Within ML-r²SCAN+rVV10, paired Co-on-La and La-on-Co antisites in Co3LaS6 in Pbcn (charge: 0) is found to have an energy to exchange two nearby atoms of 4.75 eV.
Within ML-DFT-r2SCAN, paired Mg-on-Y and Y-on-Mg antisites in Cu4MgY3 in P4/mmm (charge: 0) is found to have an energy to exchange two nearby atoms of 0.36 eV.
Within ML-DFT-r2SCAN, Ge and Fe on each other's sites in Hf6FeGe2 in P-62m (charge: 0) is found to have an energy to exchange two nearby atoms of 0.85 eV.
Within ML-r²SCAN+rVV10, paired V-on-Cs and Cs-on-V antisites in Cs5Se6V2 in C2/m (charge: 0) is found to have an energy to exchange two nearby atoms of 3.37 eV.
Within ML-DFT-r2SCAN, paired C-on-Si and Si-on-C antisites in CSi2 in P4_2/ncm (charge: 0) is found to have an energy to exchange two nearby atoms of 2.44 eV.
Paired Zn-on-Sn and Sn-on-Zn antisites in BiSbSnZn in R3m (charge: 0) was studied in ML-r²SCAN+rVV10, where its energy to exchange two nearby atoms equals 0.23 eV.
Paired H-on-Zn and Zn-on-H antisites in C4H5N9Zn in P2_1/c (charge: 0) was studied in ML-r²SCAN+rVV10, where its energy to exchange two nearby atoms equals 1.33 eV.
Within ML-r²SCAN+rVV10, paired Y-on-La and La-on-Y antisites in La2Na3S6Y in C2/m (charge: 0) is found to have an energy to exchange two nearby atoms of -0.05 eV.